Rough figures, taken from calculations and perturbed at random

Formula	Symmetry	System	Theory	Binding energy of the complex (neutral pair from neutral constituents, > 0 is attractive) [eV]
rutile GeO2	P42/mnm	As on Ge's site next to As on Ge's site	approximate HSE06	1.29